Machine-learning estimates, not calculations

Task: estimate the ML-HSE06 result for the Cu-on-Zn substitution next to a single Be interstitial in wurtzite ZnO.
Answer: binding energy of the pair in charge state +2 0.38 eV

Task: estimate the ML-predicted HSE06 result for a nearest-neighbor pair of Y in place of one Ga atom and Sc substituting for Ga in wurtzite GaN.
Answer: binding energy (positive if they attract) (Fermi level at the conduction band's bottom) 0 eV

Task: estimate the ML-HSE06 result for the complex formed by an interstitial vanadium atom and an interstitial Li atom in quartz (SiO2) (P3_221).
Answer: association energy (positive = bound) for (Li_i-vanadium_i)[3+] from Li_i[+] + vanadium_i[2+] -1.51 eV

Q: What does ML-predicted HSE06 give for a nearest-neighbor pair of a Co_i interstitial and antimony at a silicon site in silicon?
A: The binding energy for E_F pinned at mid-gap is -0.46 eV.

Task: estimate the estimated HSE06 result for interstitial Mn beside a Te_Ge substitution in diamond-cubic Ge (Fd-3m).
Answer: fixed-charge binding energy for Te_Ge(+2) + Mn_i(0) + e⁻ → Te_Ge–Mn_i(+1) 0.48 eV

Task: estimate the ML-estimated HSE06 result for Sr on Mo's site next to Ti on Mo's site in molybdenite (MoS2) (P63/mmc).
Answer: binding energy in the neutral charge state 0.98 eV

Q: What does surrogate HSE06 give for a complex of an extra F atom between lattice sites and C on the Sn sublattice at nearest-neighbour separation in alpha-SnO (P4/nmm)?
A: The energy lowering upon pairing, C_Sn(+2) + F_i(-1) → C_Sn–F_i(+1) is 1.24 eV.

Q: What does surrogate HSE06 give for Ni at an interstitial site directly beside a single Te atom replacing O in C-type Y2O3?
A: The binding energy of the complex formed via Te_O(-1) + Ni_i(-1) → Te_O–Ni_i(-2) is 0.81 eV.